Approximate values from a learned model for materials that may not exist (not first-principles results):

Calculations on Rb3K3PbBr8 [R-3m] with ML-r2SCAN shifted to the HSE06 gap + SOC yield a reciprocal dispersive power of 21.4.

Calculations on RbAs4F13 [I-4] with ML-r2SCAN shifted to the HSE06 gap yield a reciprocal dispersive power of 50.3.

With ML-r2SCAN shifted to the HSE06 gap, we obtain for KLi2SnH3S4 [P21/m] a reciprocal dispersive power of 16.0.

With ML-r2SCAN+U+rVV10 shifted to the HSE06 gap, we obtain for CsKFe$_2$Br$_8$ [Pm, #6] a reciprocal dispersive power of 9.8.